Surrogate-model predictions

Calculations on La(001) on TaC(110) (rock salt structure) with ML-predicted r2SCAN+rVV10 (remark: this method has passed no lab check, and failed one on pairs that react) yield a W_sep of 3.71 J m-2.
Calculations on P63/mmc Sr(0001) on F-43m InAs(110) with ML-predicted r2SCAN+rVV10 (remark: this method failed a lab check: work of separation) yield a W_sep of 1.48 J m-2.
With ML-predicted r2SCAN+rVV10, we obtain for orthorhombic ScGe(111) grown on fcc Rh(110) a W_sep of 4.05 J m-2.
With ML-predicted r2SCAN+rVV10, we obtain for P6/mmm AlB2(10-11) on P-3m1 Ge2Sb2Te5(0001) (remark: this method failed a lab check: work of separation) a W_sep of 0.39 J m-2.
Calculations on P-6m2 TaN(11-20) on I-42m Cu2CdGeSe4(103) with ML-predicted r2SCAN+rVV10 (remark: this method failed a lab check: work of separation) yield a W_sep of 2.2 J m-2.
Calculations on pyrite-type PdSb2(110) grown on trigonal PtSe2(0001) with ML-predicted r2SCAN+rVV10 yield a W_sep of 0.7 J m-2.
Calculations on an Ag(001) coating on WB(110) (α-MoB type) with ML-predicted r2SCAN+rVV10 (remark: this method has passed no lab check, and failed one on pairs that react) yield a W_sep of 2.18 J m-2.
With ML-predicted r2SCAN+rVV10, we obtain for cubic MgAg(110) grown on tetragonal Sr2TiO4(001) (remark: this method failed a lab check: work of separation) a W_sep of 0.78 J m-2.
With ML-predicted r2SCAN+rVV10, we obtain for rhombohedral AlF3(0001) grown on hexagonal BaNiO3(10-10) a W_sep of 0.43 J m-2.
Calculations on orthorhombic SrRuO3(010) grown on tetragonal TiGa3(001) with ML-predicted r2SCAN+rVV10 yield a W_sep of 3.87 J m-2.
With ML-predicted r2SCAN+rVV10, we obtain for InSe(0001) (P63/mmc) grown on orthorhombic CaSO4(001) a W_sep of 0.22 J m-2.
Calculations on cubic MgS(100) grown on α-B6O(01-12) with ML-predicted r2SCAN+rVV10 yield a W_sep of 1.59 J m-2.
With ML-predicted r2SCAN+rVV10, we obtain for Cmcm TiSi2(021) on Fm-3m Al(100) a W_sep of 1.99 J m-2.
Calculations on Fm-3m Al(111) on Pnma SrTa2O6(101) with ML-predicted r2SCAN+rVV10 (remark: this method failed a lab check: work of separation) yield a W_sep of 0.82 J m-2.
With ML-predicted r2SCAN+rVV10, we obtain for cubic Co2MnSi(110) grown on cubic GeTe(100) (remark: this method failed a lab check: work of separation) a W_sep of 1.76 J m-2.
Calculations on monoclinic In2Ge2O7(110) grown on rhombohedral KPrO2(0001) with ML-predicted r2SCAN+rVV10 yield a W_sep of 0.92 J m-2.
Calculations on rhombohedral PdCoO2(01-15) grown on rutile IrO2(110) with ML-predicted r2SCAN+rVV10 yield a W_sep of 2.17 J m-2.
With ML-predicted r2SCAN+rVV10, we obtain for cubic RbBr(100) grown on rhombohedral MgCN2(01-12) a W_sep of 0.4 J m-2.
With ML-predicted r2SCAN+rVV10, we obtain for MoSi2-type TaNi2(110) grown on cubic MgAu(111) a W_sep of 2.94 J m-2.
With ML-predicted r2SCAN+rVV10, we obtain for tetragonal YB4(100) grown on cubic K2PdCl6(111) (remark: this method failed a lab check: work of separation) a W_sep of 1.56 J m-2.
With ML-predicted r2SCAN+rVV10, we obtain for Ia-3 Ho2O3(110) on P63/mmc MoSe2(0001) a W_sep of 0.44 J m-2.
With ML-predicted r2SCAN+rVV10, we obtain for cubic AlAs(110) grown on orthorhombic Ca3GeO(121) a W_sep of 0.99 J m-2.
With ML-predicted r2SCAN+rVV10, we obtain for trigonal GaAsO4(01-12) grown on tetragonal NiSi3P4(102) a W_sep of 1 J m-2.
With ML-predicted r2SCAN+rVV10, we obtain for cubic PtSn2(110) grown on cubic TmMg(110) a W_sep of 2.51 J m-2.
With ML-predicted r2SCAN+rVV10, we obtain for fcc Cu(111) grown on tetragonal TaTe4(110) a W_sep of 1.1 J m-2.
With ML-predicted r2SCAN+rVV10, we obtain for orthorhombic BaZnF4(110) grown on orthorhombic ScAlN2(100) [wurtzite (11-20)] a W_sep of 1.87 J m-2.
With ML-predicted r2SCAN+rVV10, we obtain for tetragonal Nb5Ge3(110) grown on spinel MgSc2S4(100) (remark: this method failed a lab check: work of separation) a W_sep of 2.56 J m-2.
Calculations on hexagonal NbSi2(0001) grown on palmierite-type Sr3V2O8(0001) with ML-predicted r2SCAN+rVV10 (remark: this method failed a lab check: work of separation) yield a W_sep of 0.93 J m-2.
With ML-predicted r2SCAN+rVV10, we obtain for TiSi2(001) (Cmcm) grown on hexagonal Zr5Al3C(10-10) a W_sep of 2.95 J m-2.
With ML-predicted r2SCAN+rVV10, we obtain for hexagonal Mg(10-10) grown on SiC(111)B (F-43m) (remark: this method failed a lab check: work of separation) a W_sep of 2.88 J m-2.
With ML-predicted r2SCAN+rVV10, we obtain for La(111) on HfSi(111) (FeB structure) (remark: this method has passed no lab check, and failed one on pairs that react) a W_sep of 2.52 J m-2.
With ML-predicted r2SCAN+rVV10, we obtain for orthorhombic Ag3Sn(100) grown on orthorhombic Nb2B3(010) a W_sep of 2.79 J m-2.